Surrogate-model predictions

| Formula | Functional | Remark | Result |
|---|---|---|---|
| ditungsten carbide (101) on a silver(100) substrate | surrogate r²SCAN+rVV10 | - | work of separation per unit area 2.71 J m⁻² |
| thallium(0001)/lanthanum phosphate (001) | surrogate r²SCAN+rVV10 | this method failed a lab check: a work of adhesion's change between two substrates | interface separation energy 0.45 J m⁻² |
| nickel(II) sulfide (112̄0) on an Ir₃Si₄(100) substrate | surrogate r²SCAN+rVV10 | - | work of separation per unit area 1.71 J m⁻² |
| Zr₃O(0001) on a niobium diarsenide (001) substrate | surrogate r²SCAN+rVV10 | - | work of separation per unit area 3.7 J m⁻² |
| tungsten monoboride (001) on a cobalt(II) fluoride (101) substrate | surrogate r²SCAN+rVV10 | this method failed a lab check: work of separation | work of separation per unit area 1.25 J m⁻² |
| lithium(110) on a zinc cyanamide (110) substrate | surrogate r²SCAN+rVV10 | this method failed a lab check: work of separation | work of separation per unit area 1.18 J m⁻² |
| lithium(100) on a barium hexafluorosilicate (101̄0) substrate | surrogate r²SCAN+rVV10 | this method failed a lab check: work of separation | work of separation per unit area 0.62 J m⁻² |
| ScPt(110) on a LaZn₅(0001) substrate | surrogate r²SCAN+rVV10 | - | work of separation per unit area 2.61 J m⁻² |
| P-62m CaAgP(10-10) on Fm-3m GeTe(100) | surrogate r²SCAN+rVV10 | - | work of separation per unit area 1.24 J m⁻² |
| monoclinic molybdenum dioxide (101̄) on a lithium sulfide (110) substrate | surrogate r²SCAN+rVV10 | this method failed a lab check: work of separation | work of separation per unit area 0.81 J m⁻² |
| Im-3m Fe(110) on Pnma NiSi(001) | surrogate r²SCAN+rVV10 | - | work of separation per unit area 3.79 J m⁻² |
| titanium(III) oxide (112̄0) on an indium(110) substrate | surrogate r²SCAN+rVV10 | - | work of separation per unit area 0.86 J m⁻² |